Estimated by a model fitted to DFT

| Compound | Method | Remark | Interfacial work of separation [J/m2] |
|---|---|---|---|
| FePt(001) on an AlGaAs2(001) [zincblende (100)] substrate | surrogate r²SCAN+rVV10 | this method failed a lab check: work of separation | 3.12 |
| R-3m RbPrSe2(0001) on P-3m1 CaCd2P2(0001) | surrogate r²SCAN+rVV10 | - | 0.4 |
| CuAl(001) on a ThGe(100) substrate | surrogate r²SCAN+rVV10 | - | 2.13 |
| Be(0001) on an AlSb(111)A substrate | surrogate r²SCAN+rVV10 | this method failed a lab check: work of separation | 1.09 |
| LaCu2(0001) on an InAs(111)A substrate | surrogate r²SCAN+rVV10 | this method failed a lab check: work of separation | 1.93 |
| TiIr3(100) on a Sr2Sn(001) substrate | surrogate r²SCAN+rVV10 | this method failed a lab check: work of separation | 2.73 |
| MnIr(112) on a ZrTe2(0001) substrate | surrogate r²SCAN+rVV10 | - | 1.38 |
| Ni(001) on YSi(010) (CrB structure) | surrogate r²SCAN+rVV10 | this method has passed no lab check, and failed one on pairs that react | 3.19 |
| RuAs2(001) on a Rb2O(111) substrate | surrogate r²SCAN+rVV10 | - | 0.53 |
| Nb3Se4(10-10) on a Rb2PtCl6(110) substrate | surrogate r²SCAN+rVV10 | this method failed a lab check: work of separation | 1.05 |
| Ba3SiO5(112) on an InF3(10-14) substrate | surrogate r²SCAN+rVV10 | - | 1.25 |
| Ta2Se(001) on a Zn(10-10) substrate | surrogate r²SCAN+rVV10 | - | 0.63 |